Predictions of a model fitted to DFT

At the ML-PBEsol level, orthorhombic AlNb6W5 (Immm, #71) shows a G of 82 GPa.

At the ML-r²SCAN+rVV10 level, amorphous Ga66Ti30Ba4 oxide (remark: a learned potential made the glass) shows a Young's modulus (Y) of 106 GPa.